compound  symmetry  system  method  remark  result
fcc Pt(111) deposited on tetragonal InGaSb2(112) [zincblende (110)]  -  -  ML-r²SCAN+rVV10  this method failed a lab check  work of separation 2.50 J/m²
Be2TeSe  I-42d  N on Te's site  ML-HSE06  further charges may be stable  transition level above valence band (0/-1) 0.09 eV
cubic V6TeSe2O12  Fd-3m  -  ML-r²SCAN+rVV10  -  energy of formation -2.10 eV/atom
β-AlIn0.25Ga0.75O3/β-AlGaO3 on β-Al1.5In0.5O3(−201)  -  -  an ML model of a dielectric-dependent hybrid + SOC  this method failed a lab check  electron barrier from the first layer into the second 0.17 eV
CaZrO3/PbSnO3 heterostructure, pseudomorphic on PbZr0.75Ti0.25O3(001)  -  -  an ML model of a dielectric-dependent hybrid + SOC  this method failed a lab check  electron barrier from the first layer into the second -2.14 eV
(112)-oriented tetragonal TiTaC surface  I4_1md  -  ML-r2SCAN  -  adsorption energy of F by r2SCAN -2.87 eV
BiPO4  P21/m  Sn on Bi's site, in the growth that favours it most  ML-r²SCAN with HSE06 band edges  further charges may be stable  formation energy with Fermi level in mid gap 1.17 eV
monoclinic Tl3Bi4B3Se2S10  C2/m  -  ML-r2SCAN  -  shear modulus 10.8 GPa
(10-10)-oriented hexagonal La3Al12C10 surface  P6_222  -  ML-r²SCAN+rVV10  -  work function 3.19 eV
InxGa1−xAs (x = 0.4375)/In0.625Al0.375As0.875P0.125 heterostructure, pseudomorphic on InP(110)  -  -  ML-HSE06 + SOC  this method failed a lab check  electron barrier from the first layer into the second 0.43 eV
tetragonal VGa  P4/nmm  -  ML-r²SCAN+rVV10  -  mean linear thermal expansion at 300 K 11.9 ppm/K
monoclinic Cs2RbPaAt8  C2/m  F atom occupying a Pa lattice site (FPa)  ML-DD-RSH-CAM  further charges may be stable  transition level above valence band (+1/0) 1.03 eV
(110)-oriented tetragonal ZnBeSe2 surface  I-42d  -  an ML model of the study of adsorption in HSE06+D4 (starting from r²SCAN's structures)  -  adsorption energy of H by HSE06+D4 1.68 eV
Mg17Al12  I-43m  -  ML-r2SCAN  -  plasma frequency 4.34 eV
beta-BaCu4S3  -  -  ML-r²SCAN+rVV10  without LO-TO splitting  top optical phonon 331 cm-1
1L WS2 supported on Bi(0001)  -  -  ML-r²SCAN+rVV10  -  unrelaxed work of separation 0.28 J/m²
(11-20)-oriented trigonal Sc2ZrRh3 surface  P-3m1  -  ML-r2SCAN  -  surface energy 1.50 J/m2
orthorhombic Pr3NiGa10  Pmmm  -  ML-r2SCAN  -  phonon-limited resistivity at 300 K 36.9 μΩ cm
amorphous Sn73Pd24Zr3 oxide  -  -  ML-r²SCAN+rVV10  a learned potential made the glass  Young's modulus 117 GPa
(20-1)-oriented monoclinic Fe3Si4 surface  C2/m  -  ML-r2SCAN  -  surface energy 1.63 J/m2
Al0.0625Ga0.9375As0.5P0.5/InxAl1−xP (x = 0.75) heterostructure, pseudomorphic on In0.75Ga0.25As(001)  -  -  ML-HSE06 + SOC  this method failed a lab check  hole barrier from the first layer into the second 0.52 eV
(11-2)-oriented monoclinic ZrV2Pd8 surface  C2/m  -  ML-r2SCAN  -  work function 4.60 eV
In0.4375Al0.5625As/In0.8125Ga0.1875P on In0.4375Ga0.5625As(001)  -  -  ML-HSE06 + SOC  this method failed a lab check  hole barrier from the first layer into the second 0.12 eV
tetragonal Sr4SiP4  P4_2/nmc  -  ML-r²SCAN+rVV10  -  hole mass 1.14 m_e
a-K19.9Ga13W6.5Si3.9O56.7  -  -  ML-r²SCAN+rVV10  a learned potential made the glass  density 3.87 g/cm³
amorphous indium-germanium-selenium (13 at.% In, 5 at.% Ge and 82 at.% Se)  -  -  ML-r²SCAN with HSE06's shift  a learned potential made the glass; this method failed a lab check  predicted Tauc gap 1.35 eV
InxAl1−xAs (x = 0.75)/InxAl1−xAs (x = 0.25) heterostructure, pseudomorphic on GaAs(001)  -  -  ML-HSE06 + SOC  this method failed a lab check  electron barrier from the first layer into the second 0.45 eV
zirconium-indium-boron metallic glass (73 at.% Zr, 15 at.% In and 12 at.% B)  -  -  ML-r2SCAN  a learned potential made the glass; the modulus is about 15% above a fully relaxed glass's  Young's modulus 80 GPa
tetragonal Ba3Y2O6  I4/mmm  Zr atom occupying an Y lattice site (ZrY)  ML-r²SCAN with HSE06 band edges  further charges may be stable  transition level above valence band (+1/0) 3.55 eV
rhombohedral Be2CrB6Ir3  R-3m  -  ML-r2SCAN  -  phonon-limited resistivity at 300 K 27.0 μΩ cm
a-Si27Al11.6O41.1N20.2  -  -  an ML model of a learned potential  -  density 2.69 g/cm³
orthorhombic MgSi2O5  Pbam  O vacancy hopping, ion charge: -2, path: the easiest  ML-HSE06 on a learned potential's paths  -  migration barrier 0.90 eV